According to ML-r²SCAN + SOC, N₁₁H₁₇ClPd in P1̄ has a r2SCAN gap with the coupling of 1.8 eV.
According to ML-r2SCAN, ScRuRhBi in P4 has an interband ε2 (1.25 eV) of 22.
At the ML-r2SCAN level, Li₅CoN₄ in Im3̄m shows a Young's modulus of 147 GPa.
At the ML-r2SCAN level, Co₆Ir₂B in P4₂/m shows a reflectance (650 nm) of 63 %.
At the ML-r2SCAN level, CoLa in P4/nmm shows a spin polarisation of current of 29 %.
According to ML-r2SCAN, AgZn7Al12 in R-3 has a states at Fermi level of 0.34 per eV per atom.
According to ML-r²SCAN + SOC, Y₆GeSe₁₀ in R3̄m has a valence spin splitting coefficient α of 0.000 eV Å.
According to ML-r2SCAN, Si2O3F2 in P-1 (at 300 K) has a lattice thermal diffusivity of 2.2 mm²/s.
According to ML-r2SCAN, Y3RhIr2Ga2Sn in Amm2 has a colour CIELAB (L*) of 74.
According to ML-r²SCAN+rVV10 shifted to the HSE06 gap, C₄H₁₂O₁₄As₂Ca in P1̄ has an onset of direct absorption at 10 per μm of 7.0 eV.
At the ML-r2SCAN level, CaHf₂WO₈ in Cmmm shows a hole mass (along c) of 2.6 m_e.
According to ML-r²SCAN+rVV10, Ta₂Hf in P321 has a volume of 19 Å³/atom.